Within ML-r2SCAN+U, FeCrMoO₆ (P4₂nm) is found to have a hole mass of 4.6 m_e.
In vacancy (V_{In}) diffusion in indium germanate (In₂Ge₂O₇) (C2/m) (ion charge: 3, path: the easiest) was studied in ML-r2SCAN on a learned potential's paths, where its migration barrier equals 1.86 eV.
the LaAl₀.₂₅Sc₀.₇₅O₃/LaGa₀.₅Sc₀.₅O₃ heterojunction, coherently strained to (001)-oriented KTaO₃ was studied in an ML model of a dielectric-dependent hybrid with spin–orbit coupling (remark: this method failed a lab check), where its hole barrier from the first layer into the second equals 0.00 eV.
P42/mnm IrO2(100) on P-3m1 MgAl2C2(10-11) was studied in ML-r2SCAN+rVV10 with HSE06 band edges (remark: this method failed a lab check), where its electron barrier equals 2.11 eV.
Within ML-r2SCAN+rVV10, Sr₂CoGa (R3m) is found to have a formation energy of -0.11 eV/atom.
a ScNb gate electrode on a-Al₂O₃ was studied in ML-r²SCAN (remark: a learned potential made the glass; this method failed a lab check), where its effective work function equals 3.47 eV.
Within ML-r2SCAN+U, GePdO₂ (R-3m) is found to have a mean linear thermal expansion at 300 K of 6.8 ppm/K.
Within ML-r2SCAN+rVV10 with HSE06 band edges, Pnma IrGe(001) on Pnma Ca3AsN(110) (remark: this method failed a lab check) is found to have an electron barrier of 1.16 eV.
Pa₅Si₃ (Pnma) was studied in ML-r²SCAN, where its bulk modulus equals 105 GPa.
Co vacancy in CoGaS3 (P321) was studied in ML-r2SCAN with HSE06 band edges (remark: further charges may be stable), where its transition level above valence band (+1/0) equals 0.33 eV.
Zr₆ZnIn (Pm-3) was studied in ML-r²SCAN, where its shear modulus equals 56 GPa.
Within ML-r²SCAN, a-Si₄₉C₅₁ (at.%, density 2.555 g/cm³) (remark: a learned potential made the glass) is found to have a static dielectric constant of 12.2.
the GdSi–Ge(100) interface was studied in ML-r²SCAN, where its interface energy equals -0.06 J/m².
A La atom occupying a Ca lattice site in CaAcTcN₄ (P2₁/m) was studied in an ML model of the study of a defect (r2SCAN, against HSE06's band edges, with one trapped carrier's self-interaction removed) (remark: further charges may be stable), where its defect's formation energy in mid-gap, under the growth that favours it equals -0.80 eV.
The (01-12) surface of GeO2 (P3121) was studied in ML-r²SCAN, where its adsorption energy of O by r2SCAN equals 2.85 eV.
TiPt₃Sb₅ (Fmmm) was studied in ML-r2SCAN+rVV10, where its shear modulus equals 40.4 GPa.